Machine-learning estimates for real and hypothetical materials (not calculations):

| Formula | Space group | Case | Method | Remark | Result |
|---|---|---|---|---|---|
| Y3TaO7 | No. 63 | v_Y migration, ion charge: 3, path: the easiest | ML-HSE06 on a learned potential's paths | - | E_mig 2.32 eV |
| HgP2Se4 | No. 82 | - | ML-r2SCAN+rVV10 | - | predicted electronic band gap 1.50 eV |
| lanthanum disilicate (001)/RbHoSe2(10-14) heterojunction | - | - | ML-r2SCAN+rVV10 with HSE06 band edges | 4f levels left out | ΔEv (La2Si2O7 relative to RbHoSe2) -2.73 eV |
| K6Si2O7 | No. 14 | - | ML-r²SCAN | - | effective mass (holes) 14.7 m0 |
| RuONCl3 | No. 63 | (130) face | ML-r²SCAN | - | ionisation energy 7.01 eV |
| ZnCrAsO6 | No. 167 | (10-11) face | ML-RPBE | - | E_ads(Cl) from RPBE 0.70 eV |
| Ca(VO)2(PO4)2 | No. 14 | - | ML-r2SCAN+U | - | formation enthalpy -2.75 eV atom⁻¹ |
| rubidium hexachlorozirconate | No. 225 | - | ML-r2SCAN+rVV10 | - | effective mass (holes) 1.96 m0 |
| junction between Al0.625Ga0.375As0.9375P0.0625 and In0.0625Al0.9375As0.5625Sb0.4375 grown on InP(001) | - | - | ML-HSE06 with spin–orbit coupling | this method failed a lab check | ΔEv (Al0.625Ga0.375As0.9375P0.0625 relative to In0.0625Al0.9375As0.5625Sb0.4375) -0.15 eV |
| Lu3TaO7 | No. 20 | - | ML-DD-r2SCANH with spin-orbit coupling | - | predicted electronic band gap 5.89 eV |
| junction between InGaAs (56.25% In) and In0.5Al0.5As0.5P0.5 grown on GaAs(001) | - | - | ML-HSE06 with spin–orbit coupling | this method failed a lab check | ΔEv (In0.5625Ga0.4375As relative to In0.5Al0.5As0.5P0.5) 0.59 eV |
| PdPb2F6 | No. 139 | - | ML-HSE | - | predicted electronic band gap 3.35 eV |